| Formula | Symmetry | Method | Remark | Result |
|---|---|---|---|---|
| Zr0.83Hf0.1Ti0.07Ox glass | - | ML-r²SCAN with HSE06's shift | a learned potential made the glass; this method failed a lab check | predicted Tauc gap 4.65 eV |
| orthorhombic PO | No. 64 | ML-r²SCAN, quasi-harmonic to first order | - | r²SCAN orientation-averaged coefficient of linear thermal expansion at 300 K 15.5 10⁻⁶/K |